Surrogate-model predictions for materials that may not exist.

We ran ML-r2SCAN+rVV10 on ScO(O2) in C2/m and found that its ε(0) is 11.7.
When CaZn2O4 in Pbcm is calculated with ML-r2SCAN+U and HSE06, the ε(0) is 10.6.
When yavapaiite-type SrGeP2O8 in #12 is calculated with ML-r2SCAN, the ε(0) is 9.4.
We ran ML-r2SCAN on Sr2GeO4 in #14 and found that its ε(0) is 12.2.
When Lu2NaKO4 in #160 is calculated with ML-HSE06, the ε(0) is 13.8.
When Ta2Zr3HfSi4O21 in #2 is calculated with ML-r2SCAN, the ε(0) is 15.1.
When CaH4As2O8 in P-1 is calculated with ML-r2SCAN and HSE06, the ε(0) is 6.6.
We ran ML-r2SCAN on Mg2SiO4 in #44 and found that its ε(0) is 8.7.
We ran ML-r2SCAN on IrRu3Sb9Te3 in #146 and found that its ε(0) is 30.5.
We ran ML-PBEsol+U on Hf3YO3N3 in #148 and found that its ε(0) is 20.3.
When LaMgSrSbO6 in #7 is calculated with ML-r2SCAN, the ε(0) is 16.9.
When La2CaGeO6 in #148 is calculated with ML-r2SCAN and r2SCAN+rVV10, the ε(0) is 27.2.
We ran ML-PBE0 on CaClF5 in P-1 and found that its ε(0) is 5.43.
We ran ML-r2SCAN and HSE06 on NbO5P in #14 and found that its ε(0) is 13.9.
When BiAm3P20O56 in #41 is calculated with ML-r2SCANh, the ε(0) is 6.44.
We ran ML-r2SCAN on Ba(OCN)At in Pnma and found that its ε(0) is 8.1.